Estimates, from a fitted model

For each compound: ML-estimated melting point [K]; ML-estimated linear thermal expansion coefficient [×10⁻⁶ K⁻¹]; ML-estimated bulk modulus [GPa]; ML-estimated volume per atom [Å³]
CuPd9 1700, 12, 186, 14.5
Cs2PbBr6 770, 40, 11.2, 36
Mo3.928V0.08As2.92 (R-3m, no. 166) 1800, 9, 166, 16.3
SrCoGeO4 1700, 11, 97, 13.9
Sr3AsCl3 1500, 18, 34.3, 31
LaIn 1500, 13, 48.7, 31
GePtTe 1500, 9, 147, 20
Rb3TbI6 930, 35, 10.5, 48
LiPd2 1400, 15, 118, 15.1
Tl9BiSe6 800, 20, 27.7, 29
MnCo 1800, 10, 168, 11.8
Cs3PO3 980, 29, 24.1, 25
ZrSe1.89Te0.1 1600, 14, 36.8, 25
K8SnO6 1100, 25, 39.2, 19.6
Cs3NdCr3Cl15 860, 27, 15.6, 29
SrLu2O4 (strontium lutetium oxide) 2500, 11, 128, 14.0
TeI2 (tellurium diiodide) (P2_1/m, no. 11) 550, 31, 13.6, 40
RbBBr4 470, 41, 8.9, 33
PdHg2 840, 17, 84, 21
Co2IrSi 1500, 10, 274, 11.8
Mg2Sc4PtF20 1400, 2.6, 64, 14.7
Pd0.9Zn0.1Br2 (C2/c, no. 15) 620, 22, 17.1, 28
RbCaI3 850, 35, 13.8, 43
Ag0.01Au0.99I (F-43m, no. 216) 580, 22, 20.0, 33
Eu4Si6Au2O19 1600, 7.7, 104, 13.6
Li3BiN2 980, 21, 48.9, 12.4
Cs9SbTe6 940, 33, 12.4, 49
Bi1.57Sb0.43Se3 (R-3m, no. 166) 970, 15, 44.9, 28
Dy26Co8Pd9 1100, 13, 67, 23
AgBi3S3Br4 770, 21, 30.1, 27
Mo2Mg 1700, 9, 156, 16.9
K3Mo2 (C2/c, no. 15) 720, 34, 11.4, 42